Estimated by a model fitted to DFT

compound	space group	system	theory	result
m-HfO2	-	pair made of a Lu-for-Hf substitution and a Mn interstitial	ML-estimated DFT-HSE06	E_b for (Lu(Hf)-Mn(i))^{3+} from Lu(Hf)^{-} + Mn(i)^{4+} (isolated defects minus complex) 1.17 eV
InGaZnO4	P2/m	Sb on Zn's site next to Zn on Ga's site, an ordered alloy	ML-predicted DFT-HSE06	E_b for (Sb(Zn)-Zn(Ga))^{+} from Sb(Zn)^{2+} + Zn(Ga)^{-} (isolated defects minus complex) 0.78 eV
wurtzite AlN	P63mc	Ca on Al's site next to K on Al's site	estimated DFT-HSE06	E_b for (Ca(Al)-K(Al))^{0} from Ca(Al)^{0} + K(Al)^{0} (isolated defects minus complex) 0.84 eV
ZnO	-	pair made of a La-for-Zn substitution and a C interstitial	surrogate DFT-HSE06	E_b for (La(Zn)-C(i))^{3+} from La(Zn)^{+} + C(i)^{2+} (isolated defects minus complex) -1.01 eV